Surrogate-model predictions for known or invented materials (not simulated directly).

1. Nd2MgTi2O8 in P-4m2: ML-HSE06 electronic part of the relative permittivity (ε_el) 4.13
2. RuSb2 in Pnnm, Os on Sb's site, in the growth that favours it most: ML-r2SCAN with HSE06 band edges (remark: further charges may be stable) formation energy ΔE_f with the Fermi level at the center of the bandgap 3.16 eV
3. amorphous As18Se54Te28: ML-r2SCAN+rVV10 (remark: a learned potential made the glass) material density 4.84 g/cc
4. Mg3(AsO4)2 in P21/c, #14: ML-r2SCAN+U effective mass of electrons 0.46 mₑ